Properties predicted by machine learning for materials that may not exist

Compound, Space group, Theory, Integrated intensity of the strongest infrared absorption band [km/mol]
rhombohedral sodium rhodium fluoride NaRhF6, R-3m, ML-r2SCAN and HSE06, 759
cubic Cs4PdSI10, Fm-3m, ML-r2SCAN+rVV10 and r2SCAN, 595
Sr3Rh(ON)3, P63/m, ML-r²SCAN, 3429
triclinic yttrium gold selenide Y3AuSe6, P-1, ML-r²SCAN, 552
cubic Zn4Be3Ge3O12S, P-43n, ML-r²SCAN, 5029
tetragonal francium rubidium hydride Fr2RbH3, I4/mmm, ML-r²SCAN, 4697
monoclinic yttrium niobium oxide YNbO4, C2/m, ML-PBEsol+U, 1952
monoclinic lead silver hafnium selenide Pb2Ag2HfSe5, C2/m, ML-r2SCAN+rVV10 and r2SCAN, 930
cubic Tb-Au-Bi compound Tb3Au3Bi4, I-43d, ML-r²SCAN, 504
cubic Zn4Be3Si3O12Se, P-43n, ML-r²SCAN, 6181
orthorhombic strontium zirconium selenide Sr3ZrSe5, Pnma, ML-r²SCAN, 472
orthorhombic Tm3Ta3GaAs3N6, Pnnn, ML-r²SCAN, 4978
orthorhombic lithium scandium zirconium selenide LiScZrSe4, Imma, ML-r2SCAN+rVV10 and r2SCAN, 1021
cubic rubidium potassium molybdenum fluoride Rb2KMoF6, Fm-3m, ML-r2SCAN+U and HSE06, 1154
triclinic praseodymium scandium iron oxide Pr2ScFeO6, P-1, ML-r2SCAN+U and HSE06, 1303
BiGa3Se6, P21/m, ML-r2SCAN+rVV10 and r2SCAN, 555
triclinic Zn4Si4Ag8SeS3O12, P-1, ML-r²SCAN, 2194
monoclinic SrCrP2O7, P21/c, ML-r2SCAN+U and HSE06, 1038
tetragonal barium actinium oxide BaAc2O4, I-42d, ML-r²SCAN, 1668
BaHgS2, Pnma, ML-r2SCAN+rVV10 and r2SCAN, 281
cubic barium chromium tantalum oxide Ba2CrTaO6, Fm-3m, ML-r2SCAN+U and HSE06, 6586
orthorhombic Sr2Sc7GaC9O32, Imma, ML-r²SCAN, 8412
CdMgO2, R-3m, ML-r²SCAN, 1374
orthorhombic U3GaCl4O8, Cmcm, ML-r2SCAN+rVV10 and HSE06, 3586
rhombohedral Ga2(CN2)3, R3, ML-r²SCAN, 8640
orthorhombic strontium aluminum phosphide Sr3Al2P4, Pnnm, ML-r2SCAN+rVV10 and r2SCAN, 1053
tetragonal rubidium uranium oxide Rb2UO4, I4/mmm, ML-r²SCAN, 3541
hexagonal calcium aluminum nitride Ca6AlN5, P63/mcm, ML-r²SCAN, 2620
monoclinic Sn3Y2La2PtO10, C2/m, ML-r2SCAN and HSE06, 2649
triclinic zinc lead fluoride ZnPbF4, P-1, ML-r2SCAN+rVV10 and r2SCAN, 269
monoclinic Tb(SeO4)(OH), P21/c, ML-r²SCAN, 665
monoclinic calcium nickel lead oxide Ca6NiPb2O12, C2/m, ML-r2SCAN+U and HSE06, 2208